These calculated values have been blurred a little, so none is exact.

In this work, the energy difference (Ga site in the 3rd atomic plane of GaAs minus main interface site) for Mn in place of Al or Ga at the interface of Al0.25Ga0.75As on GaAs(001) (1.56×10¹⁴ per cm²) at the approximate HSE06 level is 0.0 eV.
If approximate HSE06 is used for diffusion of interstitial Na in molybdenum disulfide (P6₃/mmc, bulk 2H, 1+ charge state) (remark: r2SCAN's barrier changed by -0.16 eV from the smaller supercell to the larger, so it may not be converged in the cell's size), the resulting migration barrier within the (0 0 1) plane is 1.19 eV.
In the case of Pt migration by the interstitial mechanism in Al2O3 (C2/m, θ-phase, charge +2), the Em along [0 1 0] from approximate HSE06 is 1.13 eV.
The predicted ΔE_seg (GaAs bulk → interface) for Al- or Ga-site Sn at the Al₀.₅Ga₀.₅As-on-GaAs(001) interface (0.78×10¹⁴ per cm²), using approximate r²SCAN, is about -0.03 eV.
The approximate r²SCAN+rVV10 with HSE06 band edges result for the p-type barrier height of the Sn (100)/AlInP₂ (100) [zincblende (110)] interface (remark: this method failed a lab check: a barrier's change between two metals on one substrate) is 1.00 eV.
For a system consisting of diffusion of interstitial F in boron nitride (F4̄3m, zinc-blende, 1+ charge state) (remark: r2SCAN's barrier changed by +0.38 eV from the smaller supercell to the larger, so it may not be converged in the cell's size), the approximate r²SCAN migration barrier in all three dimensions is 2.30 eV.
For reference, the approximate HSE06 complex binding energy for neutral pair from neutral constituents (isolated defects minus complex) for the S–La complex (S_O–La_Hf) in monoclinic hafnium oxide (remark: a level of La_Hf–S_O may be missing) is about 1.44 eV.
For diffusion of the Sr_Ge-Vac_Ge complex in germanium dioxide (P4₂/mnm, rutile, 6- charge state) (remark: The guest and the vacancy have formal charges of one sign, so they may repel, and be kept together only by the definition), the Em along [1 1 0] at the approximate r²SCAN level of theory is 2.78 eV.
For the E(4-/3-) - E_VBM for a vacancy of O next to a vacancy of O in hexagonal La2O3 (P-3m1), the approximate r²SCAN value is 3.8 eV.
Based on approximate HSE06, the metastable E_CBM - E(0/+) for the S–Li complex (S_O–Li_Ga) in monoclinic gallium oxide is estimated at about 2.51 eV.
Approximate r²SCAN predicts the E_seg per defect for the Cu Σ11(113) grain boundary with O substituted at the tight site in a 2-fold supercell to be about 0.36 eV.
The approximate r²SCAN functional places the ΔE_seg (In₀.₅Ga₀.₅P bulk → interface) for Ga- or In-site Mg at the In₀.₅Ga₀.₅P-on-GaAs(001) interface (1.56×10¹⁴ per cm²) at about -0.05 eV.
